In₀.₅Al₀.₁₈₇₅Ga₀.₃₁₂₅As/In₀.₆₈₇₅Al₀.₁₂₅Ga₀.₁₈₇₅As₀.₅P₀.₅ heterostructure, coherently strained to (001)-oriented InP by ML-HSE06 + spin-orbit coupling (remark: this method failed a lab check) → hole barrier from the first layer into the second 0.15 eV
In₀.₅Ga₀.₅Sb/In₀.₃₇₅Al₀.₆₂₅As₀.₃₇₅Sb₀.₆₂₅ heterostructure, coherently strained to (110)-oriented In₀.₇₅Al₀.₂₅As by ML-HSE06 + spin-orbit coupling (remark: this method failed a lab check) → hole barrier from the first layer into the second 0.65 eV
Zn0.1875Cd0.8125S/InAs0.9375P0.0625 on GaSb(001) by ML-HSE06 + spin-orbit coupling (remark: this method failed a lab check) → hole barrier from the first layer into the second -1.07 eV
In₀.₀₆₂₅Al₀.₉₃₇₅P₀.₉₃₇₅Sb₀.₀₆₂₅/AlAs₀.₂₅Sb₀.₇₅ heterostructure, coherently strained to (001)-oriented Ge by ML-HSE06 + spin-orbit coupling (remark: this method failed a lab check) → hole barrier from the first layer into the second -1.11 eV
Zn₀.₃₇₅Mg₀.₆₂₅Se₀.₃₇₅Te₀.₆₂₅/In₀.₅₆₂₅Ga₀.₄₃₇₅As₀.₃₇₅Sb₀.₆₂₅ heterostructure, coherently strained to (001)-oriented GaSb by ML-HSE06 + spin-orbit coupling (remark: this method failed a lab check) → hole barrier from the first layer into the second -1.21 eV
aluminum arsenide/Al₀.₆₂₅Ga₀.₃₇₅As₀.₅Sb₀.₅ heterostructure, coherently strained to (001)-oriented GaSb by ML-HSE06 + spin-orbit coupling (remark: this method failed a lab check) → hole barrier from the first layer into the second -0.40 eV
ZnS0.625Te0.375/GaAs0.5625Sb0.4375 on Ge(110) by ML-HSE06 + spin-orbit coupling (remark: this method failed a lab check) → hole barrier from the first layer into the second -1.13 eV
In₀.₁₂₅Ga₀.₈₇₅N/aluminum nitride heterostructure, coherently strained to (0001)-oriented ZnO by ML-HSE06 + spin-orbit coupling (remark: this method failed a lab check) → hole barrier from the first layer into the second 0.53 eV
Al₀.₅Ga₀.₅As₀.₂₅Sb₀.₇₅/In₀.₄₃₇₅Al₀.₅₆₂₅As₀.₇₅P₀.₂₅ heterostructure, coherently strained to (001)-oriented InP by ML-HSE06 + spin-orbit coupling (remark: this method failed a lab check) → hole barrier from the first layer into the second 0.81 eV
Si₀.₀₃₁₂₅Ge₀.₉₆₈₇₅/In₀.₁₈₇₅Al₀.₆₂₅Ga₀.₁₈₇₅As heterostructure, coherently strained to (001)-oriented Si₀.₅₆₂₅Ge₀.₄₃₇₅ by ML-HSE06 + spin-orbit coupling (remark: this method failed a lab check) → hole barrier from the first layer into the second 0.86 eV
In₀.₄₃₇₅Ga₀.₅₆₂₅As/mercury selenide heterostructure, coherently strained to (110)-oriented AlP by ML-HSE06 + spin-orbit coupling (remark: this method failed a lab check) → hole barrier from the first layer into the second 0.06 eV
Hg₀.₂₅Cd₀.₆₈₇₅Mg₀.₀₆₂₅Te/cadmium telluride heterostructure, coherently strained to (001)-oriented CdTe by ML-HSE06 + spin-orbit coupling (remark: this method failed a lab check) → hole barrier from the first layer into the second 0.10 eV
AlAs/In0.875Al0.125As on InP(001) by ML-HSE06 + spin-orbit coupling (remark: this method failed a lab check) → hole barrier from the first layer into the second -0.42 eV
GaSb/In0.75Ga0.25As on In0.3625Ga0.6375As(110) by ML-HSE06 + spin-orbit coupling (remark: this method failed a lab check) → hole barrier from the first layer into the second 0.80 eV
zinc oxide/In₀.₃₁₂₅Al₀.₆₈₇₅N heterostructure, coherently strained to (10−10)-oriented GaN by ML-HSE06 + spin-orbit coupling (remark: this method failed a lab check) → hole barrier from the first layer into the second 0.13 eV
AlP0.4375Sb0.5625/Al0.25Ga0.75As on Si0.75Ge0.25(110) by ML-HSE06 + spin-orbit coupling (remark: this method failed a lab check) → hole barrier from the first layer into the second 0.31 eV
In₀.₃₇₅Ga₀.₆₂₅As₀.₁₂₅Sb₀.₈₇₅/gallium antimonide heterostructure, coherently strained to (001)-oriented GaSb by ML-HSE06 + spin-orbit coupling (remark: this method failed a lab check) → hole barrier from the first layer into the second 0.04 eV
In₀.₃₇₅Ga₀.₆₂₅As₀.₈₇₅Sb₀.₁₂₅/gallium antimonide heterostructure, coherently strained to (001)-oriented In₀.₃₇₅Al₀.₆₂₅As by ML-HSE06 + spin-orbit coupling (remark: this method failed a lab check) → hole barrier from the first layer into the second -0.71 eV
In₀.₂₅Al₀.₅Ga₀.₂₅N/Al₀.₅₆₂₅Ga₀.₄₃₇₅N heterostructure, coherently strained to (0001)-oriented GaN by ML-HSE06 + spin-orbit coupling (remark: this method failed a lab check) → hole barrier from the first layer into the second 0.30 eV
In₀.₅₆₂₅Ga₀.₄₃₇₅As/Al₀.₈₁₂₅Ga₀.₁₈₇₅As heterostructure, coherently strained to (001)-oriented GaAs by ML-HSE06 + spin-orbit coupling (remark: this method failed a lab check) → hole barrier from the first layer into the second 0.66 eV
Al₀.₄₃₇₅Ga₀.₅₆₂₅Sb/In₀.₂₅Al₀.₇₅As₀.₃₇₅Sb₀.₆₂₅ heterostructure, coherently strained to (001)-oriented GaSb by ML-HSE06 + spin-orbit coupling (remark: this method failed a lab check) → hole barrier from the first layer into the second 0.31 eV
In₀.₈₇₅Ga₀.₁₂₅As₀.₄₃₇₅P₀.₅₆₂₅/In₀.₈₁₂₅Al₀.₁₈₇₅As₀.₈₁₂₅Sb₀.₁₈₇₅ heterostructure, coherently strained to (001)-oriented In₀.₅Al₀.₅As₀.₃₇₅P₀.₆₂₅ by ML-HSE06 + spin-orbit coupling (remark: this method failed a lab check) → hole barrier from the first layer into the second -0.49 eV
In₀.₀₆₂₅Al₀.₈₇₅Ga₀.₀₆₂₅As/In₀.₁₈₇₅Al₀.₂₅Ga₀.₅₆₂₅As₀.₄₃₇₅P₀.₅₆₂₅ heterostructure, coherently strained to (001)-oriented AlAs₀.₄₃₇₅P₀.₅₆₂₅ by ML-HSE06 + spin-orbit coupling (remark: this method failed a lab check) → hole barrier from the first layer into the second -0.04 eV
aluminum antimonide/In₀.₃₇₅Al₀.₆₂₅As₀.₉₃₇₅Sb₀.₀₆₂₅ heterostructure, coherently strained to (001)-oriented In₀.₈₁₂₅Al₀.₁₈₇₅As by ML-HSE06 + spin-orbit coupling (remark: this method failed a lab check) → hole barrier from the first layer into the second 0.45 eV